Surrogate-model predictions

1. monoclinic HfO2 [P21/c], Cu on Hf's site next to W on Hf's site: surrogate DFT-HSE06 (remark: shallow levels aren't counted) transition level below conduction band (0/-1) 2.98 eV
2. β-silicon carbide, N_i-Te_C: surrogate DFT-HSE06 binding energy (positive if they attract) (Te_C(+2) + N_i(+1) → Te_C–N_i(+3)) -1.33 eV
3. monoclinic zirconia [P2_1/c], Cu_i-C_O: estimated DFT-HSE06 binding energy (positive if they attract) (C_O(-2) + Cu_i(-1) → C_O–Cu_i(-3)) 0.53 eV
4. wurtzite gallium nitride, diffusion of interstitial Zr, charge state +2: estimated DFT-r2SCAN migration barrier 1.9 eV
5. monoclinic HZO (HfZrO4) [Pc], Ta_Hf-Ge_Zr, compositionally ordered alloy: ML-DFT-HSE06 binding energy (positive if they attract) (Ge_Zr(-2) + Ta_Hf(-1) → Ge_Zr–Ta_Hf(-3)) 0.01 eV